{"compound": "GaIn₄Nd", "space_group": "Cmcm, orthorhombic", "method": "ML-r²SCAN", "remark": "4f levels left out", "estimated band gap Eg [eV]": 0.00}
{"compound": "Ca₅Er₅Ge₂Pr₅Tb₅", "space_group": "I2₁2₁2₁, orthorhombic", "method": "ML-r²SCAN", "remark": "4f levels left out", "estimated band gap Eg [eV]": 0.00}
{"compound": "Hf₁₀In₂Ni₂₁Si₁₄", "space_group": "C2, monoclinic", "method": "ML-r²SCAN", "estimated band gap Eg [eV]": 0.00}
{"compound": "ScPtGaAl", "space_group": "P63/m", "method": "ML-r²SCAN", "estimated band gap Eg [eV]": 0.00}
{"compound": "Mn₁₁Si₅", "space_group": "Amm2, orthorhombic", "method": "ML-r²SCAN", "estimated band gap Eg [eV]": 0.00}
{"compound": "ordered BaIn₀.₅Ga₂Al₁.₅", "space_group": "P4̄m2, tetragonal", "method": "ML-r²SCAN", "estimated band gap Eg [eV]": 0.00}
{"compound": "AuHfSb", "space_group": "Pnma, orthorhombic", "method": "ML-r2SCAN+rVV10", "estimated band gap Eg [eV]": 0.00}
{"compound": "C10H11N3O2S", "space_group": "Cc", "method": "ML-r2SCAN+rVV10", "estimated band gap Eg [eV]": 3.06}